According to ML-r2SCAN+rVV10, 1L-phosphorene on a TaS₂ electrode has an unrelaxed separation energy per unit area of 0.33 J/m².
According to ML-HSE06, monoclinic gold fluoride (Au₃F₈) [No. 9] has a predicted band-gap energy of 2.47 eV.
According to ML-r2SCAN+rVV10, 1L-MoTe₂ on a ZrTe₂ electrode has an unrelaxed separation energy per unit area of 0.27 J/m².
According to ML-r2SCAN+rVV10 with HSE06 band edges, ThIr₅(101̄0) on top of TeO₂(101) (remark: this method failed a lab check) has an E_c − E_F at the interface of 1.38 eV.
At the ML-r²SCAN level, a single La ↔ Bi site swap in monoclinic lanthanum bismuth oxide (LaBi₇O₁₂) [No. 15] (charge: 0) shows an antisite pair formation energy (nearby sites) of 0.05 eV.
At the ML-r²SCAN level, Mg₃Zr on a-HfSiO₄ (remark: a learned potential made the glass; this method failed a lab check) shows an effective work function of the metal on the dielectric of 3.66 eV.
According to ML-r²SCAN, ScPd2In3 [P6/mmm] has a bulk modulus K of 102 GPa.
According to ML-r2SCAN+rVV10 with HSE06 band edges, the Cu₃Au(111)/NaTaO₃(010) interface has an E_c − E_F at the interface of 0.69 eV.